amorphous 70.5HfO2-13.6Al2O3-15.9ZrO2 (mol%); ML-r²SCAN with HSE06's shift (remark: a learned potential made the glass; this method failed a lab check); predicted Tauc gap: 5.4 eV